Surrogate-model predictions for possibly hypothetical materials (not simulated directly).

Task: estimate the ML-r2SCAN+rVV10 result for BL ZnGa2Te4 (remark: this method failed a lab check).
Answer: reversible work of separation per unit interface area 0.28 J/m^2